Estimates, from a fitted model

For each compound: ML-estimated lattice constant c [angstroms]; ML-estimated bulk modulus B [GPa]; ML-estimated volume per atom [Å³]; ML-estimated Debye temperature Θ_D [kelvin]
NbCoO₂ (P4/mmm): 7.5 180 11.25 443
Ho₃Se₄O₁₂F (P6₃mc): 7.9 55 15.73 302
YZnAgAs2 (P-3m1): 6.2 68 20.9 270
Ca2MnNb2O9Sr (P-3m1): 9.0 140 12.64 490
La₂Co₂S₂O₃ (I4/mmm): 18.2 90 15.93 318
CeInGa₄ (P6/mmm): 7.9 75 21.2 267
Tm₃Al₃FeGe₂ (P-62m): 4.16 90 18.79 355
BaCuSb₂ (P4/nmm): 11.5 49 28.4 229
HTmO₂ (R-3m): 9.8 110 10.65 389
Co3Al9Si (P63/mmc): 8.5 120 14.00 566
Ti₂Al₀.₉₂Sn₀.₀₈C (P6₃/mmc): 15.5 140 13.95 683
Bi₂Te₂.₃₇Se₀.₆₃ (R-3m): 32.7 37 32.8 165
Li₅Pb₃ (P6₃/mcm): 8.6 29 20.4 184
KTm2SiH4O9 (P42/mcm): 8.2 73 10.99 393
PrInPb (P6₃/mmc): 10.7 55 28.2 189
IrBr (P63/mmc): 7.9 42 22.1 149